Estimates from a network trained on simulations for known or invented materials (not simulated directly)

ML-DFT (r2SCAN) run on La₄Pt₂Al₅ intermetallic [P2/m] finished: plasmonic quality −ε1/ε2 at 633 nm = 0.4